None of the values below was calculated or measured; each is a machine-learned estimate of what the named method would yield. Some random noise has been added.

The value we adopt for the surrogate r2SCAN meta-GGA segregation energy (final minus initial energy as the dopant leaves the semiconductor interior for the best interface site) of a single Sc interstitial at the plane of contact between W and Si(110) (remark: an idealized interface) is -2.61 eV.
This section concerns Pb(001)/lithium niobate-type LiNbO3(11-20) with 2.4 atoms of O per square nanometre between film and substrate (remark: not checked against measurements), whose impurity-modified work of separation in surrogate r2SCAN meta-GGA is 0.6 J/m2.
In surrogate r2SCAN meta-GGA, the dopant segregation energy (best interface site relative to the semiconductor interior, negative if the interface is preferred) associated with the B_i defect located at the SiGe(110)/YSi boundary (remark: an idealized interface) is -1.5 eV.
Entry for the C49-TiSi2 (C49)/Ge(111) heterointerface hosting the S_Ge substitutional defect (remark: an idealized interface): surrogate r2SCAN meta-GGA segregation energy per dopant atom = about -3.7 eV.
For N on As's site next to interstitial Fe in zinc-blende AlAs (F-43m), the surrogate HSE06 hybrid DFT pairing energy (positive if bound) for neutral pair from neutral constituents is about 0.8 eV.
The interfacial work of separation (both surfaces relaxed, impurity retained by the one that binds it more strongly) obtained with surrogate r2SCAN meta-GGA for Ta-ended aluminium diboride-type TaB2(0001) covered first with 3.0 F atoms per square nanometre and then with Sn(100) (remark: not checked against measurements) is 1.8 J/m2.
Entry for W(110) deposited over 6.0 atoms/nm² of C on rock salt-type NaF(001) (remark: not checked against measurements): surrogate r2SCAN meta-GGA relaxed separation work (lower of the values for leaving the impurity on the film or on the substrate) = 0.1 J/m2.
Property: interfacial segregation energy (energy at the preferred interface site, taking the semiconductor interior as zero); system: the N interstitial at the interface between YPd3 and Si(100) (remark: an idealized interface); surrogate r2SCAN meta-GGA value: -2.6 eV.
This section concerns a B–B defect pair (B(i)–B(Sr)) in tetragonal SrTiO3, whose association energy (energy released on pairing) for neutral defects in surrogate HSE06 hybrid DFT is about 0.8 eV.
Checked the surrogate HSE06 hybrid DFT binding energy (positive if they attract) (between neutral defects) for Br on a lattice site paired with Li on a lattice site in diamond cubic Si (Fd-3m, cubic) and got about 3.6 eV.
With the surrogate r2SCAN meta-GGA functional, the relaxed separation work for Au(001) on ζ-Fe2N-type W2C(101) with an amount of Cl equivalent to 1.10 ML where the two meet (remark: not checked against measurements) works out to 0.6 J/m2.
The surrogate r2SCAN+rVV10 relaxed separation energy per unit area for an interface holding Cl at a dose of 8.4e14 cm^-2 between RuAl(110) and spinel-type MgAl2O4(001) (remark: this method failed a lab check: a work of adhesion's change between two substrates) is 0.36 J/m2.
The short answer is that the surrogate HSE06 hybrid DFT binding energy (positive if they attract) (between neutral defects) for an O–Al defect pair (O_i–Al_In) in ZB InP is about 1.2 eV.
Applied to a cluster of one S substituted next to a vacancy in diamond cubic Si (Fd-3m) after capturing an interstitial S atom, surrogate HSE06 hybrid DFT gives the trapping energy (energy released when the neutral cluster binds one more neutral interstitial) as about 5.02 eV.
In this work, the relaxed interfacial work of separation for Ni(111) on Si3N4(0001) (α-silicon nitride type) with a sheet density of 1.3e15 Mn atoms per cm² where the two meet (remark: this method failed its lab check) at the surrogate r2SCAN+rVV10 level is 3.17 J/m2.
Property: binding energy (positive if they attract) (between neutral defects); system: the vanadium interstitial neighboring substitutional beryllium on the lanthanum site in A-lanthanum oxide; surrogate HSE06 hybrid DFT value: about 5.6 eV.
Property: E_b (energy cost of separating the pair) for neutral pair from neutral constituents; system: a pair made of the Co interstitial and the H interstitial in rhombohedral lanthanum aluminate; surrogate HSE06 hybrid DFT value: 0.7 eV.
